Approximate values from a learned model

Compound  Space group  Case  Method  Remark  Result
YLiSe2  P-42_1m, #113  -  ML-r2SCAN and r2SCAN+rVV10  -  electronic dielectric constant 6.0
a-Al0.57Ta0.32Si0.11O1.875  -  -  ML-r²SCAN  a learned potential made the glass  energy of formation -3.0 eV atom⁻¹
PbY2Te4  Pnma, #62  -  ML-r2SCAN+rVV10  -  shear modulus 20 GPa
TbPt2Ga (10-10) surface  P6_3/m, #176  -  ML-r²SCAN  -  surface energy per unit area 1.4 J m-2
orthorhombic antiperovskite Sr3SiO  -  H substitutional on O  ML-r2SCAN+rVV10 with HSE06 band edges  further charges may be stable  ε(+/0) − E_v 0.4 eV
Na3Br2I  P3m1, #156  -  ML-HSE  -  predicted energy band gap 4.6 eV
lead titanate–Ba0.5Pb0.5Hf0.75Ti0.25O3 heterointerface, strained to SrTiO3 (001)  -  -  an ML model of a dielectric-dependent hybrid+SOC  this method failed a lab check  barrier height for electrons going from PbTiO3 to Ba0.5Pb0.5Hf0.75Ti0.25O3 0.7 eV
K2NaVCu2O2F10  Pc, #7  -  ML-r2SCAN+U  -  effective mass of holes 15 m_e
Bi8S7  P-3m1, #164  -  ML-r2SCAN+rVV10  -  K_0 37 GPa
aluminum arsenide (110)/YPt3 interface  -  -  ML-r²SCAN  -  γ_int 0.3 J m-2
NGa10Al9  I4/m  (210) surface  ML-RPBE  -  adsorption energy of atomic nitrogen at the GGA-RPBE level -0.7 eV
Ta2Se contact to 1L phosphorene  -  -  ML-r2SCAN+rVV10 with HSE06 band edges  this method failed a lab check  electron injection barrier 0.3 eV
BaInO3 (211) surface  Pm-3m, #221  -  ML-r²SCAN  -  surface energy per unit area 0.8 J m-2
LaPd2Al3 (0001) surface  P6/mmm, #191  -  an ML model of the study of adsorption in HSE06 (starting from r2SCAN's structures)  -  E_ads of CO (HSE06) -1.3 eV
TaTcSb  F-43m, #216  -  ML-r²SCAN  -  predicted energy band gap 0.0 eV
BiCuV2O8  I-4m2, #119  -  ML-r2SCAN+U  -  effective mass of electrons 5 m_e
R-3m BaGeF6(11-20) on C2/c GdNbO4(010)  -  -  ML-r2SCAN+rVV10 with HSE06 band edges  4f levels left out  barrier height for holes going from BaGeF6 to GdNbO4 -2.5 eV
crystalline PtTa–a-Al2O3 interface  -  -  ML-r²SCAN  a learned potential made the glass; this method failed a lab check  metal gate effective work function 4.5 eV
LaMg5Pt2  Immm, #71  -  ML-r²SCAN  -  ΔH_f -0.7 eV atom⁻¹
Sn  Fd-3m  dilute Ge solute  ML-r²SCAN  -  impurity solution energy relative to its pure element 0.3 eV
UTaN2 (103) surface  Pnma, #62  -  ML-r²SCAN  -  WF 3.3 eV
Dy4ZnS7 (31-1) surface  Cm, #8  -  ML-r2SCAN+rVV10  -  surface energy per unit area 0.9 J m-2
Cs3K4RbTe4O16  C2/c  (10-1) surface  ML-r²SCAN  -  ionization potential (IP) 5.2 eV
amorphous SiO2/HfO2 with an oxide layer of 50% Cs and 50% Ti  -  -  ML-r²SCAN  a learned potential made the glass; this method failed a lab check; the HfO2 is largely crystalline  Vth change -1.13 V